Rough figures, taken from calculations and perturbed at random

{"compound": "bixbyite In2O3", "system": "mobile interstitial Al, q = +3", "method": "approximate r2SCAN", "activation energy for migration (in all three dimensions) [eV]": 1.87}
{"compound": "La2O3", "system": "C interstitial with charge -2, hexagonal", "method": "approximate r2SCAN", "migration barrier (within the (0 0 1) plane) [eV]": 2.34}
{"compound": "α-Al2O3", "system": "+2 state of Ta on interstitial sites, unpaired electrons: 1", "method": "approximate r2SCAN", "migration energy (along [0 0 1]) [eV]": 3.09}
{"compound": "Y3Al5O12", "space_group": "Ia-3d", "system": "Be_int^+2, garnet", "method": "approximate r2SCAN", "hopping barrier for long-range diffusion (in all three dimensions) [eV]": 0.71}
{"compound": "wurtzite GaN", "system": "P on N moving with a neighbouring V_N with charge +1", "method": "approximate r2SCAN", "migration barrier (in all three dimensions) [eV]": 4.34}
{"compound": "germanium", "system": "As_Ge bound to a nearest-neighbour Ge vacancy [-2], unpaired electrons: 1", "method": "approximate r2SCAN", "remark": "At the lowest form or the saddle a carrier is only weakly bound, and spreads over much of the supercell; The program warned of excitonic_instability at the lowest form or on the highest hop, so an electronic state may not be the lowest", "kinetic barrier to long-range diffusion (in all three dimensions) [eV]": 0.34}
{"compound": "ZnTe", "system": "interstitially diffusing C, q = -2, zinc-blende", "method": "approximate HSE06", "rate-limiting migration barrier (in all three dimensions) [eV]": 0.87}
{"compound": "LiTaO3", "space_group": "R3c", "system": "interstitial nitrogen diffusion, rhombohedral, charge -3", "method": "approximate r2SCAN", "migration barrier (in all three dimensions) [eV]": 1.4}